Formula  Symmetry  Case  Method  Result
SrRhCu2(10-14) surface  R-3m  -  an ML model of the study of adsorption in HSE06 (starting from r²SCAN's structures)  hybrid-DFT (HSE06) adsorption energy for *H -0.74 eV
Zr4TaIn3(112) surface  I4/mmm  -  ML-RPBE  RPBE ΔE_ads(*N) -2.50 eV
FeCo4Ga5  P4/mmm  (110) surface  ML-r2SCAN  r²SCAN adsorption energy of NH3 -0.97 eV
Ag2ZnGeTe4  I-4  (100) surface  an ML model of the study of adsorption in HSE06 (starting from r²SCAN's structures)  energy of adsorption of CO from the Heyd–Scuseria–Ernzerhof (HSE06) functional -0.34 eV
In7GaBi2(102) surface  C2/c  -  an ML model of the study of adsorption in HSE06+D4 (starting from r²SCAN's structures)  H adsorption energy (HSE06+D4) 0.28 eV
Mg2Cr3IrO8(100) surface  P4_332  -  an ML model of the study of adsorption in HSE06 (starting from r²SCAN+rVV10's structures)  hybrid-DFT (HSE06) adsorption energy for *S -1.17 eV
CoBiSb(100) surface  P2_1/c  -  ML-RPBE  COOH adsorption energy (RPBE) -0.34 eV
MgAs6S4Cl4  Fm-3m  (111) surface  an ML model of the study of adsorption in HSE06 (starting from r²SCAN's structures)  energy of adsorption of NH3 from the Heyd–Scuseria–Ernzerhof (HSE06) functional -0.86 eV
Sr3FeRu2O9(10-10) surface  P6_3/mmc  -  ML-r2SCAN  Ead of H using r²SCAN -1.09 eV
FeZn5(20-1) surface  C2/m  -  ML-RPBE  OH adsorption energy (RPBE) -0.16 eV
PtCoZn2(012) surface  Pmmn  -  ML-RPBE  CO adsorption energy (RPBE) -1.34 eV
Ba3MgRu2O9(10-10) surface  P6_3/mmc  -  ML-r2SCAN  r²SCAN adsorption energy of CO -0.74 eV
CuAl3Se(0001) surface  R-3m  -  an ML model of the study of adsorption in HSE06+D4 (starting from r²SCAN's structures)  H adsorption energy (HSE06+D4) 0.33 eV
Ir2MnSn(110) surface  Fm-3m  -  ML-RPBE  CH3 adsorption energy (RPBE) 0.80 eV
Ta3Cu3WPo6S8(0001) surface  P-3  -  ML-r2SCAN  Ead of H using r²SCAN 0.19 eV
CrMnPtZn  F-43m  (110) surface  ML-RPBE  RPBE ΔE_ads(*N) -0.32 eV
Mo2Ta3O12(100) surface  P2/c  -  ML-r2SCAN  Ead of F using r²SCAN -1.32 eV
La2SmCr6Si6(10-14) surface  R-3  -  ML-RPBE  RPBE ΔE_ads(*S) -2.34 eV
Mn3Re2Ga  P4/mmm  (001) surface  an ML model of the study of adsorption in HSE06+D4 (starting from r²SCAN's structures)  H adsorption energy (HSE06+D4) -0.62 eV
InAlAs2(112) surface  P-4m2  -  an ML model of the study of adsorption in HSE06+D4 (starting from r²SCAN's structures)  H adsorption energy (HSE06+D4) 0.58 eV
Mn2Pd3Ga(11-20) surface  P-3m1  -  ML-RPBE  RPBE ΔE_ads(*H) -0.26 eV
Ge3MoN3(11-21) surface  P-6m2  -  ML-BEEF-vdW, on RPBE's structures  BEEF-vdW hydrogen adsorption energy E_ads -0.55 eV
Na3LiSn2Mo6N12(10-12) surface  P6_3/mmc  -  an ML model of the study of adsorption in HSE06+D4 (starting from r²SCAN's structures)  O adsorption energy (HSE06+D4) -0.90 eV
Sc4Al6Pd5Pt4Pb(001) surface  C2  -  an ML model of the study of adsorption in HSE06+D4 (starting from r²SCAN+rVV10's structures)  S adsorption energy (HSE06+D4) -1.73 eV
HfZr3N4  R-3m  (10-17) surface  ML-RPBE  CO adsorption energy (RPBE) -0.98 eV
Rh6CuTl5  Cmmm  (010) surface  an ML model of the study of adsorption in HSE06 (starting from r²SCAN's structures)  energy of adsorption of CO from the Heyd–Scuseria–Ernzerhof (HSE06) functional -2.20 eV
Sc8TaNi16MoPt4  P4/mmm  (110) surface  ML-RPBE  RPBE ΔE_ads(*H) -0.75 eV
Eu3Dy2Si3(100) surface  P4/mbm  -  ML-RPBE  RPBE ΔE_ads(*O) -2.94 eV
Bi2OS2(0001) surface  R-3m  -  an ML model of the study of adsorption in HSE06 (starting from r²SCAN+rVV10's structures)  energy of adsorption of CO from the Heyd–Scuseria–Ernzerhof (HSE06) functional 0.01 eV
Cu2PoO4(100) surface  I4_1/a  -  ML-RPBE  OOH adsorption energy (RPBE) 3.88 eV
B22P3SeS3  Pm  (302) surface  ML-r2SCAN  Ead of C using r²SCAN 2.69 eV
Sm9Sb2Rh7(103) surface  I4/mmm  -  an ML model of the study of adsorption in HSE06 (starting from r²SCAN's structures)  hybrid-DFT (HSE06) adsorption energy for *H -0.89 eV